Surrogate-model predictions

ML-DFT-HSE06 predicts that Mn on Zr's site next to Y on Zr's site in monoclinic ZrO2 in P21/c has a binding energy for Mn_Zr⁻¹ + Y_Zr⁻¹ -> (Mn_Zr-Y_Zr)⁻² (positive = bound) of -0.02 eV.
surrogate DFT-HSE06 gives the (N_i + Si_Al) complex in alpha-aluminium oxide in R-3c a binding energy for neutral pair from neutral constituents (positive = bound) of 4.85 eV.
ML-DFT-r2SCAN gives strontium interstitial migration in α-quartz silicon dioxide in P3_221 (2+ charge state) a migration barrier of 0.38 eV.
ML-estimated DFT-HSE06 gives the (V_Zr + V_Zr) complex in monoclinic HZO in Pc (ordered alloy phase) a binding energy for V_Zr⁻¹ + V_Zr⁰ -> (V_Zr-V_Zr)⁻¹ (positive = bound) of 1.46 eV.
ML-DFT-HSE06 predicts that the (S_Si + Pt_Si) complex in 4H-silicon carbide in P6_3mc has a binding energy for Pt_Si⁰ + S_Si⁺² -> (Pt_Si-S_Si)⁺² (positive = bound) of 0.37 eV.
ML-predicted DFT-HSE06 gives Si on La's site next to Si on La's site in hexagonal La2O3 in P-3m1 a binding energy for neutral pair from neutral constituents (positive = bound) of 0.96 eV.
surrogate DFT-HSE06 predicts that Ca on Be's site next to Li on Be's site in wurtzite BeO in P63mc (remark: shallow levels aren't counted) has a (0/-1) thermodynamic transition level above the valence band edge of 1.51 eV.
ML-predicted DFT-HSE06 gives the (Cr_i + Y_Cd) complex in cadmium telluride a binding energy for Y_Cd⁺¹ + Cr_i⁺¹ -> (Y_Cd-Cr_i)⁺² (positive = bound) of -0.17 eV.
estimated DFT-HSE06 gives the (O_i + H_i) complex in gallium(III) phosphide a binding energy for H_i⁻¹ + O_i⁰ -> (H_i-O_i)⁻¹ (positive = bound) of 0.33 eV.
estimated DFT-HSE06 gives the (Li_i + Fe_i) complex in β-silicon nitride (remark: shallow levels aren't counted) a (+1/-1) thermodynamic transition level above the valence band edge of 4.32 eV.
ML-predicted DFT-HSE06 gives the (Lu_Zn + Cu_Zn) complex in zinc(II) oxide a binding energy for neutral pair from neutral constituents (positive = bound) of 0.4 eV.
ML-estimated DFT-HSE06 predicts that the (Zr_W + Nb_W) complex in 2H-tungsten diselenide in P6_3/mmc has a binding energy for Nb_W⁻¹ + Zr_W⁻² -> (Nb_W-Zr_W)⁻³ (positive = bound) of -0.99 eV.
ML-DFT-HSE06 predicts that the (O_i + Te_O) complex in bixbyite indium sesquioxide has a binding energy for neutral pair from neutral constituents (positive = bound) of 0.73 eV.
ML-estimated DFT-HSE06 gives the (Y_Ge + As_O) complex in hexagonal germanium oxide (remark: shallow levels aren't counted) a (+3/+2) thermodynamic transition level above the valence band edge of 1.31 eV.
estimated DFT-HSE06 predicts that a defect pair of vanadium in an interstitial position and strontium at the hafnium position in ferroelectric orthorhombic hafnium dioxide (remark: shallow levels aren't counted) has a (+3/+1) thermodynamic transition level above the valence band edge of 0.64 eV.
ML-estimated DFT-HSE06 predicts that Nb on Ga's site next to interstitial Cr in β-Ga2O3 in C2/m (remark: shallow levels aren't counted) has a (+5/+4) thermodynamic transition level above the valence band edge of 0.89 eV.
ML-predicted DFT-HSE06 predicts that the (Na_i + H_i) complex in gallium(III) nitride has a binding energy for H_i⁺¹ + Na_i⁺¹ -> (H_i-Na_i)⁺² (positive = bound) of -0.22 eV.
ML-estimated DFT-HSE06 predicts that the (W_In + Ta_Zn) complex in monoclinic IGZO in P2/m (ordered alloy phase) (remark: shallow levels aren't counted) has a (+4/+3) thermodynamic transition level above the valence band edge of 2.19 eV.
surrogate DFT-HSE06 gives Mg on Zr's site next to S on O's site in ZrSiO4 in I41/amd a binding energy for neutral pair from neutral constituents (positive = bound) of 3.46 eV.
estimated DFT-HSE06 predicts that the (Sr_Ce + Be_Ce) complex in ceria (cerium(IV) oxide) has a binding energy for Be_Ce⁰ + Sr_Ce⁰ -> (Be_Ce-Sr_Ce)⁰ (positive = bound) of 1.47 eV.
ML-DFT-HSE06 predicts that scandium interstitial migration in zinc(II) selenide (1+ charge state) has a migration barrier of 1.15 eV.
ML-DFT-r2SCAN gives migration of the F_As–V_As pair in ordered zinc-blende InGaAs2 in P-4m2 (3+ charge state) a migration barrier of 2.12 eV.
surrogate DFT-HSE06 predicts that As migration by the interstitial mechanism in ZnTe in F-43m (zinc-blende, charge +1) has a migration barrier of 0.53 eV.
surrogate DFT-r2SCAN predicts that migration of the Mg_Nb–V_Nb pair in niobium metal has a migration barrier of 0.92 eV.
surrogate DFT-r2SCAN predicts that sulfur interstitial migration in aluminum arsenide (neutral charge state) has a migration barrier of 1.06 eV.
surrogate DFT-HSE06 predicts that the (Zn_Ga + Ca_Ga) complex in gallium(III) arsenide has a binding energy for EF at midgap (positive = bound) of -0.29 eV.
estimated DFT-HSE06 predicts that the (V_Si + Br_Si) complex in silicon has a binding energy for EF at the VBM (positive = bound) of 2.37 eV.
surrogate DFT-HSE06 predicts that the (Na_i + Pt_Ge) complex in zinc-blende SiGe in F-43m (ordered alloy phase) has a binding energy for neutral pair from neutral constituents (positive = bound) of 1.01 eV.
ML-estimated DFT-r2SCAN predicts that gold interstitial migration in germanium (1+ charge state) has a migration barrier of 0.29 eV.
ML-DFT-HSE06 predicts that Se on O's site next to interstitial N in rutile SnO2 in P42/mnm (remark: shallow levels aren't counted) has a (+5/+4) thermodynamic transition level above the valence band edge of 0.15 eV.
ML-predicted DFT-HSE06 predicts that the (Sb_C + P_C) complex in diamond (carbon) (remark: shallow levels aren't counted) has a (0/-1) thermodynamic transition level above the valence band edge of 4.9 eV.
ML-DFT-HSE06 predicts that the (Cr_i + Sr_Mg) complex in magnesia has a binding energy for Sr_Mg⁰ + Cr_i⁰ -> (Sr_Mg-Cr_i)⁰ (positive = bound) of 0.27 eV.